Estimates for ideal, clean interfaces

ThRh3 (111) with a Pt2Ge (11-21) overlayer by ML-r²SCAN+rVV10 => work per unit area to separate the interface into two free surfaces 3.6 J m⁻²
Pm-3m Ba3SnO(100) on P6/mmm HfB2(0001) by ML-r²SCAN+rVV10 => work per unit area to separate the interface into two free surfaces 2.5 J m⁻²
GeSe (100) with a hexagonal Co (10-11) overlayer by ML-r²SCAN+rVV10 (remark: this method failed a lab check: work of separation) => work per unit area to separate the interface into two free surfaces 2.3 J m⁻²
TiIr3 (110) with a MnIr (110) overlayer by ML-r²SCAN+rVV10 => work per unit area to separate the interface into two free surfaces 5.2 J m⁻²